monoclinic Tl3YTe (P2_1/m)
functional: ML-r2SCAN meta-GGA
cohesive energy per atom: 3.07 eV per atom